1. orthorhombic HfO$_{2}$ in Pnma, substitutional Ni on the Hf site (Ni$_{Hf}$), in the growth that favours it most: ML-r²SCAN with HSE06 band edges (remark: further charges may be stable) formation energy with the Fermi level at midgap 1.4 eV
2. tetragonal MgAl$_{2}$GeN$_{4}$ in I$\bar{4}$2m, Al-on-Mg antisite (Al$_{Mg}$), in the growth that favours it most: ML-r²SCAN with HSE06 band edges (remark: further charges may be stable) formation energy with the Fermi level at midgap -0.2 eV
3. orthorhombic Y$_{3}$AlO$_{6}$ in Cmc2$_{1}$, substitutional Sc on the Y site (Sc$_{Y}$), in the growth that favours it most: ML-r²SCAN with HSE06 band edges (remark: further charges may be stable) formation energy with the Fermi level at midgap 0.4 eV
4. Be2GeSiN4 in Pc, V on Ge's site: an ML model of the study of a defect (r²SCAN, against HSE06's band edges) (remark: further charges may be stable) defect formation energy at mid-gap under the most favorable growth conditions 1.5 eV